1. Zr5Pt4Ru (P4/mmm, no. 123), Ru–Pt antisite pair, charge: 0: ML-r2SCAN site-exchange energy for two neighboring atoms -0.2 eV
2. Si0.43H0.42N0.15 glass (mass density 1.898 g cm⁻³): ML-r2SCAN (remark: a learned potential made the glass) ε(0) 8
3. S66Sb14Se20 glass: ML-r²SCAN+rVV10 (remark: a learned potential made the glass) ΔEf 0.0 eV per atom
4. Zn (zinc) (P63/mmc, no. 194), dilute As impurity: ML-r2SCAN enthalpy of solution from the pure element 0.7 eV
5. RbCdAs (P213, no. 198): ML-r2SCAN enthalpy of formation -0.5 eV per atom
6. YMg3Al3N6 (Cm, no. 8): ML-r2SCAN enthalpy of formation -1.3 eV per atom
7. crystalline MoTiC2 on a-HfSiO4: ML-r2SCAN (remark: a learned potential made the glass; this method failed a lab check) EWF 4.5 eV
8. ScCuZn (Pnma), neutral Sc vacancy, Sc-rich: ML-r2SCAN formation energy E_f 2.7 eV